Estimated by a model fitted to DFT

Formula & Functional & Remark & Work of separation [J/m2] \\
\hline
MgGeAs$_2$ (100) with a Mg (10$\bar{1}$0) overlayer & ML-predicted r²SCAN+rVV10 & this method failed a lab check: work of separation & 1.3 \\
Sr-terminated cubic perovskite-type SrMoO$_3$ (001) with a Pt (111) overlayer & ML-predicted r²SCAN+rVV10 & this method has passed no lab check, and failed one on pairs that react & 2 \\